Estimated by a model fitted to DFT

When Ca on Ga's site next to Sn on Ga's site in beta-Ga2O3 in C2/m is calculated with ML-predicted hybrid DFT (HSE06) (remark: shallow levels aren't counted), the (1+/0) defect level above the top of the valence band is 0.48 eV.
When P interstitial migration in SiC in F-43m, #216 (3C, +5 charge state) is calculated with estimated hybrid DFT (HSE06), the migration barrier is 3.77 eV.
When a Be atom occupying a Zr lattice site next to a Zr vacancy in monoclinic ZrO2 in P21/c, #14 is calculated with estimated hybrid DFT (HSE06), the E_bind (energy cost of separating the pair) for (Be_Zr-V_Zr)^6- from Be_Zr^2- + V_Zr^4- is -0.7 eV.
When a Br atom occupying an O lattice site next to a La atom occupying a Ti lattice site in anatase TiO2 in I41/amd, #141 is calculated with estimated hybrid DFT (HSE06), the E_bind (energy cost of separating the pair) for EF at the CBM is 0.14 eV.
We ran surrogate hybrid DFT (HSE06) on a Be atom occupying an Al lattice site next to an In atom occupying an Al lattice site in 2H-AlN and found that its E_bind (energy cost of separating the pair) for neutral defects is 0.09 eV.
When a S atom occupying a Si lattice site next to a Zr atom occupying a Ge lattice site in zinc-blende Si0.5Ge0.5 in F-43m, #216 (compositionally ordered alloy) is calculated with ML-hybrid DFT (HSE06), the E_bind (energy cost of separating the pair) for EF at the VBM is 0.59 eV.
We ran surrogate hybrid DFT (HSE06) on an In atom occupying a Mo lattice site next to the H interstitial in molybdenite (MoS2) in P63/mmc, #194 and found that its E_bind (energy cost of separating the pair) for (In_Mo-H_i)^0 from In_Mo^1- + H_i^1+ is 0.71 eV.
When Mn on Al's site next to a vacancy of Al in α-Al2O3 in R-3c is calculated with surrogate hybrid DFT (HSE06) (remark: shallow levels aren't counted), the (1-/2-) defect level below the bottom of the conduction band is 5.98 eV.
We ran ML-predicted hybrid DFT (HSE06) on a Be atom occupying a Hf lattice site next to the Li interstitial in m-HfO2 and found that its E_bind (energy cost of separating the pair) for (Be_Hf-Li_i)^2+ from Be_Hf^1+ + Li_i^1+ is 0.99 eV.
When Ga on the As site next to the F interstitial in zinc-blende GaAs in F-43m, #216 is calculated with ML-estimated hybrid DFT (HSE06), the E_bind (energy cost of separating the pair) for (Ga_As-F_i)^1+ from Ga_As^0 + F_i^1+ is 1.04 eV.
We ran ML-predicted hybrid DFT (HSE06) on O-vacancy-assisted migration of O-site S in GeO2 in P42/mnm, #136 (rutile, neutral) and found that its migration barrier is 3.85 eV.
When a Ge atom occupying an In lattice site next to a K atom occupying an In lattice site in zinc-blende InP is calculated with ML-hybrid DFT (HSE06), the E_bind (energy cost of separating the pair) for (Ge_In-K_In)^1- from Ge_In^1+ + K_In^2- is 0.82 eV.
We ran ML-predicted hybrid DFT (HSE06) on a F atom occupying a N lattice site next to a Se atom occupying a N lattice site in h-BN and found that its E_bind (energy cost of separating the pair) for (F_N-Se_N)^3+ from F_N^2+ + Se_N^1+ is -1.53 eV.
We ran ML-hybrid DFT (HSE06) on an Al atom occupying a Si lattice site next to an O atom occupying a N lattice site in beta-Si3N4 and found that its E_bind (energy cost of separating the pair) for (Al_Si-O_N)^2- from Al_Si^1- + O_N^1- is -0.38 eV.